Estimates from a network trained on simulations (not simulated directly):

Calculations on CoAl(110)/SnO(001) with ML-r2SCAN+rVV10 with HSE06 band edges yield an electron barrier of -0.23 eV. Calculations on Mo(110) on SrMoO4(112) (scheelite structure) with ML-r2SCAN+rVV10 with HSE06 band edges yield an electron barrier of 0.79 eV. With ML-r2SCAN+rVV10 with HSE06 band edges, we obtain for Cr(110) on BP(110) (zinc blende structure) an electron barrier of 1.21 eV. With ML-r2SCAN+rVV10 with HSE06 band edges, we obtain for Cr(110)/Sb2O3(100) an electron barrier of 1.03 eV. Calculations on Pd(111)/CdF2(111) with ML-r2SCAN+rVV10 with HSE06 band edges yield an electron barrier of 1.06 eV. With ML-r2SCAN+rVV10 with HSE06 band edges, we obtain for Fe(110)/Na2O(111) an electron barrier of 2.42 eV. Calculations on Al(111)/Li3PO4(110) with ML-r2SCAN+rVV10 with HSE06 band edges yield an electron barrier of 3.84 eV. Calculations on Hf(0001) on Si2N2O(010) (sinoite structure) with ML-r2SCAN+rVV10 with HSE06 band edges yield an electron barrier of 3.41 eV. With ML-r2SCAN+rVV10 with HSE06 band edges, we obtain for Al(111) on Zr-ended SrZrO3(101) (orthorhombic perovskite structure) an electron barrier of 1.31 eV. Calculations on In(101)/quartz-structured GeO2(0001) with ML-r2SCAN+rVV10 with HSE06 band edges yield an electron barrier of 0.19 eV. Calculations on Ir(111)/Sr-terminated SrHfO3(010) with ML-r2SCAN+rVV10 with HSE06 band edges yield an electron barrier of 2.98 eV. Calculations on CuAu(101)/Ca-terminated CaTiO3(010) with ML-r2SCAN+rVV10 with HSE06 band edges yield an electron barrier of 1.47 eV. With ML-r2SCAN+rVV10 with HSE06 band edges, we obtain for Ga(010)/TiO2-terminated BaTiO3(001) an electron barrier of -0.02 eV. With ML-r2SCAN+rVV10 with HSE06 band edges, we obtain for Re(0001)/TiO2-terminated BaTiO3(001) an electron barrier of 0.08 eV. Calculations on Bi(0001)/tetragonal zirconia-structured ZrO2(001) with ML-r2SCAN+rVV10 with HSE06 band edges yield an electron barrier of 1.27 eV. With ML-r2SCAN+rVV10 with HSE06 band edges, we obtain for Mg(0001)/β-gallia-structured Ga2O3(100) an electron barrier of -0.10 eV. With ML-r2SCAN+rVV10 with HSE06 band edges, we obtain for Cu3Au(111)/polar orthorhombic hafnia-structured ZrO2(110) an electron barrier of 2.34 eV. Calculations on Cr(110) on LaScO3(100) (orthorhombic perovskite structure) with ML-r2SCAN+rVV10 with HSE06 band edges yield an electron barrier of 1.45 eV. With ML-r2SCAN+rVV10 with HSE06 band edges, we obtain for Cu(001)/CaZrO3(001) an electron barrier of 1.81 eV. Calculations on V(110)/Si-terminated La2SiO5(010) with ML-r2SCAN+rVV10 with HSE06 band edges yield an electron barrier of 1.66 eV. With ML-r2SCAN+rVV10 with HSE06 band edges, we obtain for Au(111)/NaF(110) an electron barrier of 4.63 eV. Calculations on Ni(001)/Ta2O5(111) with ML-r2SCAN+rVV10 with HSE06 band edges yield an electron barrier of 1.11 eV. With ML-r2SCAN+rVV10 with HSE06 band edges, we obtain for Zr(0001)/La2SiO5(−101) an electron barrier of 1.72 eV. With ML-r2SCAN+rVV10 with HSE06 band edges, we obtain for Ga(010)/BiOCl(001) an electron barrier of 0.15 eV. Calculations on Tl(0001) on YF3(010) (β-YF3 structure) with ML-r2SCAN+rVV10 with HSE06 band edges yield an electron barrier of 3.11 eV. Calculations on Pb(001)/SrHfO3(001) with ML-r2SCAN+rVV10 with HSE06 band edges yield an electron barrier of 2.09 eV. With ML-r2SCAN+rVV10 with HSE06 band edges, we obtain for W(110) on CaZrO3(001) (orthorhombic perovskite structure) an electron barrier of 1.39 eV. With ML-r2SCAN+rVV10 with HSE06 band edges, we obtain for Pt(111) on PbO(001) (litharge structure) an electron barrier of 0.94 eV. With ML-r2SCAN+rVV10 with HSE06 band edges, we obtain for Sb(0001)/Sb2O3(100) an electron barrier of 1.55 eV. Calculations on Rh(001)/MgTiO3(0001) with ML-r2SCAN+rVV10 with HSE06 band edges yield an electron barrier of 1.98 eV. With ML-r2SCAN+rVV10 with HSE06 band edges, we obtain for Sn(100)/α-silicon nitride-structured Si3N4(0001) an electron barrier of 4.04 eV.